Machine-learning estimates for known or invented materials:

[ML-r2SCAN] Mg₃B₂ in P6₃/mcm: predicted band gap = 0.00 eV
[ML-r2SCAN with HSE06 band edges] 4H-SiC(0001) contacted by MoNi₃ (remark: this method failed a lab check): electron barrier height = 1.50 eV
[ML-r2SCAN+rVV10] Mg₄ZnSe₅(113) in C2/m: IP = 5.50 eV
[ML-r2SCAN+rVV10 with HSE06 band edges] cubic Mo(110)/trigonal MgI₂(0001) interface (remark: this method failed a lab check): electron barrier height = 0.83 eV
[ML-r2SCAN] MnCoRhZn in F4̄3m: formation enthalpy = -0.25 eV per atom
[ML-r2SCAN] Li₄As₄O₈N₄H₄·4H₂O in P1̄: high-frequency relative permittivity = 2.59
[ML-r2SCAN with HSE06 band edges] AlGaN₂(0001) contacted by W (remark: this method failed a lab check): electron barrier height = 1.56 eV
[an ML model of a dielectric-dependent hybrid with spin–orbit coupling] PbTiO₃–BaₓPb₁₋ₓHfO₃ (x = 0.5) heterointerface, pseudomorphic on SrTiO₃(001) (remark: this method failed a lab check): valence band offset (PbTiO₃ relative to Ba₀.₅Pb₀.₅HfO₃) = 0.50 eV